an ML model of a dielectric-dependent hybrid + SOC gives the interface of β-Al$_{0.5}$In$_{0.25}$Ga$_{1.25}$O$_{3}$ with β-(Al$_{x}$Ga$_{1-x}$)$_{2}$O$_{3}$ (x = 0.25), pseudomorphic on β-Al$_{1.25}$In$_{0.25}$Ga$_{0.5}$O$_{3}$($\bar{2}$01) (remark: this method failed a lab check) a band offset VBM(β-Al$_{0.5}$In$_{0.25}$Ga$_{1.25}$O$_{3}$) − VBM(β-Al$_{0.5}$Ga$_{1.5}$O$_{3}$) of 0.21 eV. an ML model of a learned potential gives Ga–Si–Sb–Se glass (3 at.% Ga, 5 at.% Si, 6 at.% Sb and 86 at.% Se) a density (d) of 4.17 g/cc. ML-r2SCAN+rVV10 gives a cubic Co$_{2}$MnSi(110)/rhombohedral RbLuS$_{2}$(10$\bar{1}$4) stack (remark: this method failed a lab check) a work of interfacial separation of 1.03 J m⁻². ML-r2SCAN+rVV10 gives Nb(110) on Li2O(110) (antifluorite structure) (remark: this method failed a lab check) a work of separation (WoS) of 1.56 J m⁻². ML-r2SCAN+D3 predicts that As–Sb–Se glass (43 at.% As, 11 at.% Sb and 46 at.% Se) (remark: a learned potential made the glass) has a ΔE$_{form}$ of -0.01 eV per atom. ML-r2SCAN+rVV10 gives a rhombohedral NaYS$_{2}$(10$\bar{1}$4)/rhombohedral KNdTe$_{2}$(0001) stack (remark: this method failed a lab check) a work of interfacial separation of 0.27 J m⁻². ML-r2SCAN+rVV10 predicts that Ag–Ge–Te–Se glass (26 at.% Ag, 8 at.% Ge, 57 at.% Te and 9 at.% Se) (remark: a learned potential made the glass) has a Young's modulus E of 30.7 GPa. ML-DFT-r2SCAN gives CeV2O5 in Pbam a predicted electronic band gap of 0.00 eV. ML-r2SCAN with HSE06 band edges predicts that an Ir$_{2}$Si contact on Ge(110) (remark: this method failed a lab check) has an n-type SBH of 0.60 eV. ML-DFT-r2SCAN predicts that Cu9Mg2Zn in P4/mmm has a plasma frequency ω$_{p}$ of 8.12 eV. ML-r2SCAN+rVV10 gives the (110) surface of Li2HgCl4 in I-42m a VBM depth below vacuum of 7.84 eV. ML-r2SCAN with hybrid band edges predicts that amorphous Ta0.6Sn0.4O2.3 on GaN (remark: a learned potential made the glass; this method failed a lab check) has an electron injection barrier of 0.64 eV. ML-DFT-r2SCAN gives Ti–B glass (59 at.% Ti and 41 at.% B) (remark: a learned potential made the glass; the modulus is about 15% above a fully relaxed glass's) a Young's modulus E of 196 GPa. ML-DFT-r2SCAN gives AlCo$_{12}$Ga$_{3}$Ni$_{23}$Pd in Cmmm a bulk modulus of 209 GPa. ML-DFT-r2SCAN gives a (150)-oriented NTa$_{3}$ surface in C222$_{1}$ an E$_{vac}$ − E$_{F}$ of 3.83 eV. ML-r2SCAN+rVV10 predicts that Al-Sc-O-N glass (cation ratio Al:Sc = 88:12, N/(N+O) = 0.3) (remark: a learned potential made the glass) has a per-atom formation energy of -2.68 eV per atom.